Approximate values from a learned model for known or invented materials.

largely disordered Zr3W/a-SiO2 stack by ML-r²SCAN (remark: a learned potential made the glass) -> unrelaxed work of adhesion 3.44 J m-2
Rb5BiO5 (space group No. 15) by ML-r²SCAN -> average electron effective mass 0.58 m_e
WN(0001) with a Cu3Al(001) overlayer by ML-r2SCAN+rVV10 (remark: this method failed a lab check) -> interface separation energy 4.87 J m-2
Bi2CBrF (space group P3m1) by ML-r2SCAN+rVV10 -> hole effective mass 1.15 m_e